These calculated values have been blurred a little, so none is exact

alpha-quartz SiO2 in P3221, H–B defect pair (H_i–B_Si) | approximate hybrid DFT (HSE06) | binding energy for (B_Si–H_i)× formed from B_Si′ + H_i• (positive = bound) 2.57 eV
2H-MoS2, sulfur–molybdenum divacancy (V_S–V_Mo) | approximate hybrid DFT (HSE06) | binding energy for neutral defects (positive = bound) 1.77 eV